formula; theory; remark; result
ZrO2(110) [P2_1/c]/Ca2GeO4(010) [Pnma] heterojunction; ML-r2SCAN+rVV10 with HSE06 band edges; -; band offset CBM(ZrO2) − CBM(Ca2GeO4) 0.25 eV
Sr3P2O8(0001) [R-3m]/InP(111)B [F-43m] heterojunction; ML-r2SCAN+rVV10 with HSE06 band edges; -; band offset CBM(Sr3P2O8) − CBM(InP) 3.52 eV
PrSF(001) [P4/nmm]/Ca4As2O(001) [I4/mmm] heterojunction; ML-r2SCAN+rVV10 with HSE06 band edges; 4f levels left out; band offset CBM(PrSF) − CBM(Ca4As2O) -1.73 eV
SrZrO3(010) [Pnma]/Bi2TeO6(010) [Cmce] heterojunction; ML-r2SCAN+rVV10 with HSE06 band edges; -; band offset CBM(SrZrO3) − CBM(Bi2TeO6) 2.12 eV
MgGeAs2(001) [I-42d]/InSb(110) [F-43m] heterojunction; ML-r2SCAN+rVV10 with HSE06 band edges; -; band offset CBM(MgGeAs2) − CBM(InSb) 0.97 eV
Li3TaO4(010) [C2/c]/ZnTe(110) [F-43m] heterojunction; ML-r2SCAN+rVV10 with HSE06 band edges; -; band offset CBM(Li3TaO4) − CBM(ZnTe) 1.23 eV
MgV2O6(001) [C2/m]/HfS2(0001) [P-3m1] heterojunction; ML-r2SCAN+rVV10 with HSE06 band edges; -; band offset CBM(MgV2O6) − CBM(HfS2) 1.15 eV
YPtSb(100) [F-43m]/Ba2NF(10-14) [R-3m] heterojunction; ML-r2SCAN+rVV10 with HSE06 band edges; -; band offset CBM(YPtSb) − CBM(Ba2NF) 0.34 eV
Ba2MgWO6(100) [Fm-3m]/TiCoSb(110) [F-43m] heterojunction, coincidence cell 3; ML-r2SCAN+rVV10 with HSE06 band edges; -; band offset CBM(Ba2MgWO6) − CBM(TiCoSb) -0.15 eV
Pnma Mg2SiO4(101) on Fm-3m Rb2TeCl6(111); ML-r2SCAN+rVV10 with HSE06 band edges; -; band offset CBM(Mg2SiO4) − CBM(Rb2TeCl6) 3.86 eV
InGaP2(112) [P-4m2] [zincblende (110)]/Cu2ZnSiTe4(103) [I-42m] heterojunction; ML-r2SCAN+rVV10 with HSE06 band edges; -; band offset CBM(InGaP2) − CBM(Cu2ZnSiTe4) 0.37 eV
ZnPtF6(01-12) [R-3]/SiO2(001) [I-42d] heterojunction; ML-r2SCAN+rVV10 with HSE06 band edges; -; band offset CBM(ZnPtF6) − CBM(SiO2) -2.97 eV